Approximate values: calculated results with some random noise added.

Evaluating the dopant segregation energy (interface minus Ge bulk) for Be in place of Ge at the interface of GaAs on Ge(001) (0.78×10¹⁴ per cm²) with approximate r2SCAN gives about -0.69 eV.
For the binding energy (energy cost of separating the pair) for neutral pair from neutral constituents of Hf on Si's site next to a vacancy of Si in alpha-quartz SiO2 (P3221) (remark: Hf_Si–v_Si can rearrange into a lower defect), approximate HSE06 yields about 2.34 eV.
For Zn_Ge or Zn_Si at the Si0.75Ge0.25/Si(001) interface (impurity sheet density 1.69×10¹⁴ cm⁻²) (remark: the alloy is an ordered stand-in), approximate HSE06 gives the segregation energy from bulk Si0.75Ge0.25 as 0.12 eV.
Going by approximate r²SCAN (Ansatz, on a learned potential's structure, coarse mesh), the E_seg per defect for a Σ5(210) grain boundary in Cu, second form, with C in hole 2 and O for its roomy atom should be -0.96 eV.
Approximate HSE06 | a La-on-Al substitution neighboring a La-on-Al substitution in alpha-Al2O3 | transition level ε(+1/0) measured from the VBM | about 0.6 eV
For Zr diffusing interstitially in orthorhombic Si2N2O (doubly positive, unpaired electrons: 2), we find the approximate HSE06 E_mig along [0 0 1] to be about 1.07 eV.
The approximate r2SCAN prediction for the segregation energy from bulk GaAs of substitutional Si on the Al or Ga site at the Al0.25Ga0.75As/GaAs(001) heterointerface (impurity sheet density 1.56×10¹⁴ cm⁻²) is about -0.04 eV.
Entry for the tetragonal SnO(001)/fluorite-type HgF2(100) heterointerface: approximate r²SCAN+rVV10 with HSE06 band edges hole barrier from SnO into HgF2 = about 2.31 eV.
